Read every value below as a machine-learned estimate of what the stated method would give, not as a calculation or measurement. Some random noise has been added.

We consider the Pt(111)/B-terminated TiB2(0001) interface with an amount of hydrogen equivalent to 0.22 ML (remark: not checked against measurements), for which the ML-predicted r2SCAN film-substrate work of separation (including relaxation, with the impurity remaining on the surface where it is more stable) is 2.07 J/m².
Based on ML-predicted r2SCAN, the separation energy per unit area (after relaxation, impurity kept on the side that minimizes the energy) for the NiAl(110)/N-terminated Ta2N(-12-11) stack with a sheet density of 8.8e14 nitrogen atoms per cm² between the layers (remark: not checked against measurements) is estimated at about 1.97 J/m².
Next is the Pb(001)/Sn-terminated Zr2SnC(0001) junction incorporating 0.91 ML of carbon (remark: this method has passed no lab check, and failed one on pairs that react), where ML-predicted r2SCAN+rVV10 puts the relaxed work of separation (impurity left on the energetically preferred surface) at 1.1 J/m².
The ML-predicted r2SCAN+rVV10 relaxed work of adhesion for the Ba(110)/TaN-terminated Ta2N(10-11) interface after the addition of silicon at a coverage of 1.75 ML (remark: this method has passed no lab check, and failed one on pairs that react) is about 2.1 J/m².
The ML-predicted r2SCAN+rVV10 result for the separation energy per unit area (after relaxation, impurity kept on the side that minimizes the energy) of corundum-type Al2O3(0001) covered first with sulfur at an areal density of 8.9 nm^-2 and then with Cu(111) (remark: this method failed a lab check: a work of adhesion's change between two substrates) is 0.6 J/m².
For a system consisting of Pt(111) on La-terminated La2SiO5(010) with fluorine at an areal density of 9.7 nm^-2 trapped beneath the film (remark: this method failed a lab check: a work of adhesion's change between two substrates), the ML-predicted r2SCAN+rVV10 relaxed separation work is about 0.9 J/m².
Here the relaxed work of adhesion for a layer of TiN(001) on a substrate of rutile-type TiO2(100) with 7.4 boron atoms per square nanometre sandwiched between them (remark: this method failed a lab check: a work of adhesion's change between two substrates) is given by ML-predicted r2SCAN+rVV10 as 0.98 J/m².
The ML-predicted r2SCAN prediction for the work of adhesion (energy per area to part the interface into relaxed surfaces, leaving the impurity where the energy is lower) of Cu(111) bonded to LaGaO3(100) with 0.55 ML of boron in between (remark: not checked against measurements) is about 1.5 J/m².
We report the ML-predicted r2SCAN+rVV10 impurity-modified work of separation for the Pd(111)/polar orthorhombic hafnia-type HfO2(210) stack with fluorine at a coverage of 0.62 ML between the layers (remark: this method failed a lab check: a work of adhesion's change between two substrates) as 1.6 J/m².
The work of separation (relaxed, with the impurity staying on whichever surface gives the lower energy) for the NiAl(110)-on-Si-terminated Ti3SiC2(0001) interface carrying a sheet density of 1.2e15 hydrogen atoms per cm² (remark: this method has passed no lab check, and failed one on pairs that react), according to ML-predicted r2SCAN+rVV10, is 1.06 J/m².
